1. KZn5V3O13 (P-1, #2): ML-r2SCAN meta-GGA electron band mass 10.2 m₀
2. Ca2AuP (R-3m): ML-r2SCAN meta-GGA electron band mass 0.263 m₀
3. Al2Si2O7 (Aea2): ML-r2SCAN meta-GGA electron band mass 0.50 m₀
4. RbAlTe2 (C2/c, #15): ML-r2SCAN+rVV10 electron band mass 0.53 m₀
5. TlNbI3Br2Cl (Cc, #9): ML-r2SCAN+rVV10 electron band mass 1.39 m₀
6. C12H18Ni3N4O18 (P-1, #2): ML-r2SCAN+U+rVV10 electron band mass 9.3 m₀
7. Sr26MnO27 (Fm-3m, #225): ML-r2SCAN meta-GGA electron band mass 0.60 m₀
8. Zn3CoP4Pd2O16 (Cc, #9): ML-r2SCAN meta-GGA electron band mass 5.3 m₀
9. C4H4ClN2NaO3 (C2/c, #15): ML-r2SCAN+rVV10 electron band mass 7.8 m₀
10. RbLuTe2 (R-3m, #166): ML-r2SCAN+rVV10 electron band mass 0.46 m₀
11. ThP2O7 (P212121, #19): ML-r2SCAN meta-GGA electron band mass 19.4 m₀
12. Cs3Ce2ScTe6 (C2/m, #12): ML-r2SCAN+rVV10 electron band mass 8.6 m₀
13. LiTa3O8 (R3m, #160): ML-r2SCAN+rVV10 electron band mass 1.60 m₀
14. Na2GeCl4 (I-42m, #121): ML-r2SCAN+rVV10 electron band mass 1.07 m₀
15. Mg9Zn3Po2Te14Se2 (P-1, #2): ML-r2SCAN+rVV10 electron band mass 0.46 m₀
16. RaZn(WO4)2 (C2/m, #12): ML-r2SCAN+U electron band mass 3.4 m₀